These calculated values have been blurred a little, so none is exact.

In the case of substitutional Ga on Ge site 7 (7 Ti and 1 Ge neighbors) in the film of the amorphous Ti₀.₅₀Ge₀.₅₀/Ge contact (sample 1), the impurity segregation energy from the bulk from approximate r2SCAN (VASP, relaxed, datasets: semicore) is about 0.4 eV.
Property: segregation energy normalised per defect; system: a Σ5(310) grain boundary in Cu with S at interstitial site 1 (2-fold supercell); approximate r2SCAN (Ansatz, relaxing) value: about -0.73 eV.
Approximate r2SCAN+rVV10 with HSE06 band edges predicts the n-SBH for ML bismuth telluride contacted by palladium (100) (remark: the sheet didn't stay whole; this method failed a lab check: a barrier's change between two contacts, against spectra) to be -0.41 eV.
With exchange and correlation described by approximate HSE06, the complex binding energy (Fermi level at the conduction band minimum, positive means attraction) for P on Si's site next to a vacancy of Si in 3C-SiC (F-43m) (remark: P_Si–v_Si can rearrange into a lower defect; v_Si can rearrange into a lower defect) is about 1.1 eV.
The approximate r2SCAN+rVV10 with HSE06 band edges functional places the conduction band offset ΔE_c (positive if lower in Mo₀.₇₅W₀.₂₅Te₂) for zirconium diselenide/Mo₀.₇₅W₀.₂₅Te₂ bilayer (remark: unreliable, as it has next to no gap) at -1.37 eV.
